Output of a DFT surrogate for known or invented materials (not calculations).

Task: estimate the ML-DFT-r2SCAN result for hexagonal K₃Bi(PO₄)₂ (space group P6̄m2) (remark: without LO-TO splitting).
Answer: highest optical phonon frequency at Γ 1148 cm⁻¹